a cubic ScPt(111)/hexagonal CdS(10-10) Schottky contact was studied in ML-r²SCAN+rVV10 with HSE06 band edges (remark: this method failed a lab check), where its Schottky barrier height for electrons equals 0.14 eV.